Estimated by a model fitted to DFT

{"compound": "V3B4(110)/AuSn4(010) junction", "method": "surrogate r2SCAN+rVV10", "work of separation [J/m²]": 1.95}
{"compound": "Ti3AlC2(0001)/AgBr(111) junction", "method": "surrogate r2SCAN+rVV10", "remark": "this method failed a lab check: work of separation", "work of separation [J/m²]": 2.75}
{"compound": "Sr(10-10)/RbI(100) junction", "method": "surrogate r2SCAN+rVV10", "remark": "this method failed a lab check: work of separation", "work of separation [J/m²]": 0.23}
{"compound": "Au(111)/CuInSe2(101) junction", "method": "surrogate r2SCAN+rVV10", "remark": "this method failed a lab check: work of separation", "work of separation [J/m²]": 0.88}
{"compound": "NiSi(011)/Cu3Al(100) junction", "method": "surrogate r2SCAN+rVV10", "work of separation [J/m²]": 2.83}
{"compound": "ScS(100)/Au(110) junction", "method": "surrogate r2SCAN+rVV10", "work of separation [J/m²]": 1.8}
{"compound": "Im-3m Ta(110) on P3121 BiPO4(10-10)", "method": "surrogate r2SCAN+rVV10", "remark": "this method failed a lab check: work of separation", "work of separation [J/m²]": 2.04}
{"compound": "cubic SrZrO3(100)/Ge(111) junction", "method": "surrogate r2SCAN+rVV10", "work of separation [J/m²]": 1.03}
{"compound": "Fm-3m PaAs(100) on P-3m1 Ti2O(01-11)", "method": "surrogate r2SCAN+rVV10", "work of separation [J/m²]": 2.26}
{"compound": "P63/mmc Zn(10-10) on Pnma MoO3(100)", "method": "surrogate r2SCAN+rVV10", "remark": "this method failed a lab check: work of separation", "work of separation [J/m²]": 0.67}
{"compound": "MgAl2O4(111)/AlGaN2(100) [wurtzite (11-20)] junction", "method": "surrogate r2SCAN+rVV10", "work of separation [J/m²]": 2.19}
{"compound": "Cu3Ge(001)/Cu2SiSe3(010) junction", "method": "surrogate r2SCAN+rVV10", "remark": "this method failed a lab check: work of separation", "work of separation [J/m²]": 1.07}